Values estimated by a neural network for known or invented materials (not first-principles results)

When a neutral Ag vacancy in AgGa3Sb2Te2 (space group P-4m2) (Ag-rich) is calculated with ML-r²SCAN+rVV10, the defect formation energy is 0.10 eV. We ran ML-RPBE on Pd$_{2}$CuGe(100) surface (space group Cmcm, #63) and found that its ΔE_N (RPBE) is 1.53 eV. When MgNi$_{2}$Cu (space group P4/mmm, #123) is calculated with ML-DFT (r2SCAN), the modulus of rigidity is 63 GPa. When amorphous As65Pb35 oxide is calculated with ML-r²SCAN with HSE06's shift (remark: a learned potential made the glass; this method failed a lab check), the estimated Tauc gap is 4.07 eV.